Properties predicted by machine learning for known or invented materials

| formula | symmetry | case | method | work function [eV] |
|---|---|---|---|---|
| Zr8TiNb7C16 | P-1 | (1 -1 0) surface plane | ML-r2SCAN meta-GGA | 3.46 |
| VTe4 | P4/mcc | (110) surface | ML-r2SCAN+rVV10 | 4.23 |
| Ru3In | Pm-3m | (1 1 0) surface plane | ML-r2SCAN meta-GGA | 4.45 |
| BaSr2Mg2 | P4/mbm | (1 0 0) surface plane | ML-r2SCAN meta-GGA | 2.57 |
| W2AlSi3 | C2 | (2 0 1) surface plane | ML-r2SCAN meta-GGA | 4.57 |
| TaNb4Te4 | I4/m | (121) surface | ML-DFT (PBEsol) | 4.03 |
| Ti5W2C7 | P-1 | (2 -1 1) surface plane | ML-r2SCAN meta-GGA | 3.92 |
| Ni8RuTi7 | P-1 | (0 1 -1) surface plane | ML-r2SCAN meta-GGA | 4.27 |
| Ni2MnS3 | Imm2 | (0 1 0) surface plane | ML-r2SCAN meta-GGA | 5.70 |
| VCoB2 | Pnma | (2 1 0) surface plane | ML-r2SCAN meta-GGA | 4.87 |
| Y12Th5GeBi2Se12 | Cm | (1 1 0) surface plane | ML-r2SCAN meta-GGA | 2.88 |
| TiW2In6 | C222 | (2 0 1) surface plane | ML-r2SCAN meta-GGA | 4.22 |
| Sc2IrIn8 | P4/mmm | (001) surface | ML-r2SCAN meta-GGA | 4.13 |
| Ru7IrP16 | Pmm2 | (1 0 0) surface plane | ML-r2SCAN meta-GGA | 5.00 |
| Mn3V3In3C7 | P6_3/mmc | (10-11) surface plane | ML-r2SCAN meta-GGA | 4.32 |
| BaPt2Al | Pnma | (110) surface | ML-r2SCAN meta-GGA | 3.13 |